{"formula": "LiFe8", "sg": "I4/mmm, No. 139", "case": "(101) slab", "xc": "ML-DFT (r2SCAN)", "vacuum work function [eV]": 3.65}
{"formula": "Ta(110) [Im-3m]/Sr3Ti2O7(001) [I4/mmm] interface", "xc": "ML-r²SCAN+rVV10 with HSE06 band edges", "remark": "this method failed a lab check", "Schottky barrier to the conduction band [eV]": -0.10}
{"formula": "CdxMg1−xSe (x = 0.125)/ZnS1−xTex (x = 0.9375) heterojunction, coherently strained to (001)-oriented InAs0.75Sb0.25", "xc": "ML-HSE06+SOC", "remark": "this method failed a lab check", "E_c(second layer) - E_c(first layer) [eV]": 0.30}
{"formula": "Rh6Sc5Hf10La6Sr3", "sg": "Pm, No. 6", "xc": "ML-DFT (r2SCAN)", "elastic shear modulus [GPa]": 23.2}
{"formula": "SnV6Sb", "sg": "Pm-3, No. 200", "xc": "ML-DFT (r2SCAN)", "estimated VBM–CBM gap [eV]": 0.00}
{"formula": "GaGeAs", "sg": "Pmn21, No. 31", "xc": "ML-HSE06, on the structure from r²SCAN+rVV10", "ion-clamped dielectric constant from the HSE06 hybrid functional": 12.5}
{"formula": "Te17.4Si14.9Mg4O54.2N9.6 glass", "xc": "ML-r²SCAN+rVV10", "remark": "a learned potential made the glass", "Young's modulus [GPa]": 64}
{"formula": "selenium-sulfur glass (43 at.% Se and 57 at.% S)", "xc": "ML-DFT (r2SCAN)", "remark": "a learned potential made the glass", "static relative permittivity": 5.95}